Every entry in this file is a machine-learned estimate of what the listed functional would return, not a calculated or measured result. Some random noise has been added.

Within the estimated HSE06 approximation, the pair binding energy (energy of the isolated neutral defects minus that of the neutral pair) for the Ni_In substitutional defect next to a single Pt interstitial in InGaAs2 (P-4m2) takes the value about 1.1 eV.
[estimated HSE06] The binding energy for Li at a site normally held by Ga with a single O interstitial as its nearest neighbour in zinc-blende GaSb (remark: all defects neutral) is 0.85 eV.
Method: estimated HSE06; property: pair binding energy (neutral charge states, negative if unbound); structure: monolayer MoS2 containing an extra Sc atom on the monolayer and In occupying one Mo site as nearest neighbours; value: about 2.5 eV.
With exchange and correlation described by estimated HSE06, the defect-pair binding energy (all species neutral, positive for attraction) for an extra Mn atom between lattice sites and the Se-on-N substitution in adjacent positions in the β-Si3N4 lattice is -0.01 eV.
Estimated defect-pair binding energy (all species neutral, positive for attraction) for hafnon, HfSiO4 with As on the O sublattice sitting right next to interstitial Zr (estimated HSE06): about 5.89 eV.
For reference, the estimated HSE06 binding energy for a defect pair in GaAs with Si occupying one Ga site next to Ru at a site normally held by Ga (remark: all defects neutral) is 0.26 eV.
